Surrogate-model predictions

the ZnTe(110)/NiTiO3(0001) interface was studied in surrogate r2SCAN+rVV10, where its ideal work of separation equals 0.66 J/m².